Surrogate-model predictions

ML-r2SCAN+rVV10 gives 1T-PtTe2(0001) on monoclinic Ni3Sn4(20-1) a work of separation per unit area of 1.02 J/m². ML-r2SCAN+rVV10 predicts that Fd-3m LaRh2(110) on F-43m SiGe(110) (remark: this method failed a lab check: work of separation) has a work of separation per unit area of 3.37 J/m². ML-r2SCAN+rVV10 gives hexagonal Nb2GaC(0001) on hexagonal ZrB2(10-11) a work of separation per unit area of 4.4 J/m². ML-r2SCAN+rVV10 predicts that tetragonal Cr5B3(001) on tetragonal BiOF(001) (remark: this method failed a lab check: work of separation) has a work of separation per unit area of 1.59 J/m². ML-r2SCAN+rVV10 predicts that CaF2(111) (fluorite type) with a Hf(0001) overlayer (remark: this method failed a lab check: a work of adhesion's change between two substrates) has an interface separation energy of 0.68 J/m². ML-r2SCAN+rVV10 predicts that cubic Fe(110) on tetragonal Y2BiO2(101) has a work of separation per unit area of 1.76 J/m². ML-r2SCAN+rVV10 predicts that cubic TiC(100) on cubic HoTe(100) has a work of separation per unit area of 1.37 J/m². ML-r2SCAN+rVV10 gives P6322 Ni3N(0001) on Fm-3m Co2FeAl(111) a work of separation per unit area of 4.13 J/m². ML-r2SCAN+rVV10 gives cubic SrTl(110) on rhombohedral InSe(0001) (remark: this method failed a lab check: work of separation) a work of separation per unit area of 0.64 J/m². ML-r2SCAN+rVV10 predicts that 6H SiC(0001)B on C2/m MnPS3(001) has a work of separation per unit area of 0.76 J/m². ML-r2SCAN+rVV10 gives orthorhombic V3B4(001) on foordite SnNb2O6(001) (remark: this method failed a lab check: work of separation) a work of separation per unit area of 2.16 J/m². ML-r2SCAN+rVV10 predicts that orthorhombic Ti3B4(001) on tetragonal Sn(100) has a work of separation per unit area of 2.82 J/m². ML-r2SCAN+rVV10 predicts that body-centered cubic Ta(100) on rhombohedral SrNiF6(11-20) (remark: this method failed a lab check: work of separation) has a work of separation per unit area of 5.59 J/m². ML-r2SCAN+rVV10 gives orthorhombic Cu3Ge(001) on tetragonal WO3(001) (remark: this method failed a lab check: work of separation) a work of separation per unit area of 0.71 J/m². ML-r2SCAN+rVV10 gives R-3m PdCoO2(01-12) on P63/mmc Zr(10-11) a work of separation per unit area of 4.49 J/m². ML-r2SCAN+rVV10 gives tetragonal SnO(001) on rhombohedral Sr2NI(11-20) a work of separation per unit area of 0.3 J/m². ML-r2SCAN+rVV10 predicts that face-centered cubic Ac(111) on zircon-type YVO4(100) (remark: this method failed a lab check: work of separation) has a work of separation per unit area of 1.67 J/m². ML-r2SCAN+rVV10 gives cubic Nb3Sn(110) on tetragonal TiSb2(101) a work of separation per unit area of 3.27 J/m². ML-r2SCAN+rVV10 gives α-Co2Si(100) on cubic GaN(100) (remark: this method failed a lab check: work of separation) a work of separation per unit area of 3.95 J/m². ML-r2SCAN+rVV10 gives P63/mmc Cr2AlC(0001) on Fm-3m Au(100) a work of separation per unit area of 3.76 J/m². ML-r2SCAN+rVV10 predicts that P6322 Ni3N(11-21) on Pm-3m BaSnO3(110) (remark: this method failed a lab check: work of separation) has a work of separation per unit area of 1.8 J/m². ML-r2SCAN+rVV10 predicts that cubic CsPbBr3(110) on γ-Mg2GeO4(110) has a work of separation per unit area of 1.02 J/m². ML-r2SCAN+rVV10 gives cubic RbF(100) on tetragonal PdS(001) a work of separation per unit area of 0.47 J/m². ML-r2SCAN+rVV10 gives delafossite PtCoO2(0001) on orthorhombic ZnAs(001) (remark: this method failed a lab check: work of separation) a work of separation per unit area of 3.63 J/m².